Bi2Th2UO10(10-17) surface [R-3m, #166] / ML-r2SCAN / ionization potential: 5.9 eV
RaGe4O9(10-11) surface [P-6c2, #188] / ML-r2SCAN / ionization potential: 6.4 eV